GaSnO(BO3) (space group Pnma) | ML-r2SCAN | cohesive energy with spin-orbit coupling: 5.4 eV/atom